Estimates, from a fitted model

# ML-estimated band gap [electron volts]; ML-estimated volume per atom [Å³ per atom]
Na₂FeGe₃Se₈ (#4), 1.87 26.1
K0.95Ag0.05F, 7.27 19.55
FeCu₃WSe₆, 1.20 22.0
LiTl₃SiO₄, 2.88 17.39
KSi₂H₃O₆, 7.23 11.70
Na2Zr(BrO3)6, 4.81 15.28
Rb₁₀Zn₄Si₄S₁₇, 3.88 27.6
Br₄H₄O₄Pb₃Ta₄, 1.59 17.19
Ba₀.₉₁La₀.₀₉SnO₃, 3.73 14.14
NaBr₀.₆Cl₀.₄, 7.18 25.0
V₂CuS₅, 0.38 16.94
Hg₅Ga₁.₈Al₀.₂Se₈, 1.03 26.5
Ga1.8Sn0.2O3 (C2/m), 4.76 10.80
Sr₀.₉₈Yb₀.₀₂O, 5.13 17.05
Ba₂LaPO₆, 5.68 15.53
Mo₀.₀₂W₀.₉₈S₂, 2.07 17.74
HoTlS₂ (#166), 2.03 25.6
NaGeAs, 0.89 23.6
Co₂TaN₃, 0.79 9.80
Rb0.03K0.97Cl, 8.35 31.5
Rb₅PtBr₉, 1.76 36.0
Ru₀.₃Ni₀.₇P₂, 0.51 14.02
CaFeMo₃O₈, 0.93 11.36
CdLiSbSe₃, 1.52 24.6